Machine-learning estimates, not calculations

Calculations on Cu_i diffusion in 3C-silicon carbide (q=+2) with ML-estimated DFT-HSE06 yield a migration barrier of 1.93 eV.